AgScSeO (space group Cmm2) was studied in ML-r2SCAN+SOC, where its SOC-corrected r2SCAN band gap equals 1.29 eV.

Within ML-r2SCAN+SOC, GdNaFr2Br6 (space group Fm-3m) is found to have a SOC-corrected r2SCAN band gap of 3.55 eV.

Within ML-r2SCAN+SOC, Cu2Ga4O7 (space group C2/m) is found to have a SOC-corrected r2SCAN band gap of 1.03 eV.

ZnLuKF6 (space group P21/m) was studied in ML-r2SCAN+SOC, where its SOC-corrected r2SCAN band gap equals 5.76 eV.

CuSr6P2C6N23 (space group P21/c) was studied in ML-r2SCAN+SOC, where its SOC-corrected r2SCAN band gap equals 1.97 eV.

CdZnTe4Zr4N4 (space group I-4) was studied in ML-r2SCAN+SOC, where its SOC-corrected r2SCAN band gap equals 0.73 eV.

Within ML-r2SCAN+SOC, C10H9ClO3 (space group P-1) is found to have a SOC-corrected r2SCAN band gap of 2.89 eV.

Ba3Al2MoO9 (space group P-3m1) was studied in ML-r2SCAN+SOC, where its SOC-corrected r2SCAN band gap equals 1.78 eV.